Estimated by a model fitted to DFT

compound, space group, system, theory, remark, result
zircon-type hafnium(IV) silicate, -, In–Si defect pair (InSi–SiHf), ML-predicted HSE06 hybrid DFT, -, binding energy for In_{Si}[0] + Si_{Hf}[0] -> (In_{Si}-Si_{Hf})[0] (positive = bound) 1.32 eV
corundum (aluminum(III) oxide), -, Be–Sr defect pair (BeAl–SrAl), ML-predicted HSE06 hybrid DFT, shallow levels aren't counted, ε(+/2+) − Ev 0.39 eV
germanium, -, "interstitial Cd (Cd_{i}) diffusion, doubly positive", ML-predicted r2SCAN meta-GGA, -, migration barrier 0.35 eV
hexagonal lanthanum sesquioxide, "P-3m1, trigonal", C–N defect pair (CLa–NO), ML-HSE06 hybrid DFT, shallow levels aren't counted, ε(3+/4+) − Ev 2.07 eV